Estimated by a model fitted to DFT

With ML-estimated r2SCAN+rVV10, we obtain for tetragonal barium titanate (110) covered by zinc indium selenide (100) a work of separation W_sep of 0.28 J m⁻². Calculations on Li2CeP2 (0001) covered by strontium peroxide (001) with ML-estimated r2SCAN+rVV10 yield a work of separation W_sep of 0.67 J m⁻². Calculations on germanium (110) covered by rhombohedral copper aluminum oxide (01-12) with ML-estimated r2SCAN+rVV10 yield a work of separation W_sep of 0.69 J m⁻². Calculations on boron phosphide (100) covered by calcium bromide (010) with ML-estimated r2SCAN+rVV10 yield a work of separation W_sep of 0.35 J m⁻². Calculations on P4/nmm TmOI(001) on Fm-3m Cs2PbCl6(100) with ML-estimated r2SCAN+rVV10 yield a work of separation W_sep of 0.15 J m⁻². Calculations on potassium tetrachloropalladate(II) (100) covered by Ti2AlN (0001) with ML-estimated r2SCAN+rVV10 (remark: this method failed a lab check: work of separation) yield a work of separation W_sep of 2.45 J m⁻². With ML-estimated r2SCAN+rVV10, we obtain for c-BN (100) covered by YRh2 (110) (remark: this method failed a lab check: work of separation) a work of separation W_sep of 3.47 J m⁻². Calculations on Cmcm HfGe2(010) on I4/mmm Gd2BiO2(103) with ML-estimated r2SCAN+rVV10 yield a work of separation W_sep of 1.68 J m⁻². With ML-estimated r2SCAN+rVV10, we obtain for Ba(110) on SiO2(111) (α-cristobalite structure) (remark: this method failed a lab check: a work of adhesion's change between two substrates) a work of separation W_sep of 1.52 J m⁻². With ML-estimated r2SCAN+rVV10, we obtain for R-3c Ga2O3(01-12) on P2/c YTaO4(001) a work of separation W_sep of 2.22 J m⁻². Calculations on bismuth niobate (100) covered by praseodymium hexaboride (111) with ML-estimated r2SCAN+rVV10 (remark: this method failed a lab check: work of separation) yield a work of separation W_sep of 1.26 J m⁻². With ML-estimated r2SCAN+rVV10, we obtain for trigonal silica (10-10) covered by chrome carbide (001) (remark: this method failed a lab check: work of separation) a work of separation W_sep of 2.96 J m⁻². Calculations on Im-3m Ra(100) on Pm-3m VIr3(110) with ML-estimated r2SCAN+rVV10 yield a work of separation W_sep of 2.11 J m⁻². With ML-estimated r2SCAN+rVV10, we obtain for copper antimony disulfide (001) covered by zirconium silicon sulfide (001) (remark: this method failed a lab check: work of separation) a work of separation W_sep of 0.35 J m⁻². With ML-estimated r2SCAN+rVV10, we obtain for Pnma CuSbS2(001) on P42/mmc PtS(110) a work of separation W_sep of 1.03 J m⁻². With ML-estimated r2SCAN+rVV10, we obtain for copper zinc germanium sulfide (103) covered by gold (111) (remark: this method failed a lab check: work of separation) a work of separation W_sep of 0.89 J m⁻².